ML estimates for materials that may not exist:

Task: estimate the ML-DFT-r2SCAN result for a Ca3P2O8(01-12) slab in R-3, no. 148.
Answer: specific surface energy 0.83 J/m²

Task: estimate the ML-DFT-PBEsol result for Ir2Cr in P63/mmc, no. 194.
Answer: enthalpy of formation -0.17 eV per atom

Task: estimate the ML-DFT-r2SCAN result for the (111) surface of Ga9Zr2O16(BO3) in Cm.
Answer: IP 6.98 eV

Task: estimate the ML-r2SCAN+rVV10 with HSE06 band edges result for the hexagonal Pt2Si3(10-10)/ZnS(100) (Fm-3m) interface (remark: this method failed a lab check).
Answer: Schottky barrier to the conduction band 0.36 eV

Task: estimate the ML-r2SCAN+rVV10 with HSE06 band edges result for Co(0001) on TiO2-ended BaTiO3(001) (cubic perovskite structure).
Answer: Schottky barrier to the conduction band 0.11 eV

Task: estimate the ML-DFT-r2SCAN result for non-crystalline Te19.4Zr6.2Ta4.9La2.3O67.1 (remark: a learned potential made the glass).
Answer: low-frequency dielectric constant 19.8

Q: What does ML-DFT-r2SCAN give for Ca6TaTi4Sn2Au in Cmcm?
A: The Drude plasma frequency is 1.52 eV.

Task: estimate the ML-r2SCAN+U result for CaCoC2O6 in P63mc, no. 186 (remark: without LO-TO splitting).
Answer: highest phonon wavenumber at q = 0 (without LO–TO splitting) 1500 1/cm

Task: estimate the ML-r2SCAN+rVV10 result for ZrOsS4 in bilayer form (remark: this method failed a lab check).
Answer: W_sep 0.328 J/m²

Task: estimate the ML-r2SCAN+rVV10 result for CsCl-type TbMg(100) deposited on hexagonal MoSe2(0001) (remark: this method failed a lab check).
Answer: ideal work of separation 1.48 J/m²

Q: What does ML-DFT-r2SCAN give for kesterite SnBeCu2Se4?
A: The electronic contribution to the dielectric constant is 10.9.

Q: What does ML-HSE06 with spin-orbit coupling where it matters, over all directions give for LaSb3Te6 in P-31m, no. 162?
A: The average electron effective mass is 0.29 m_e.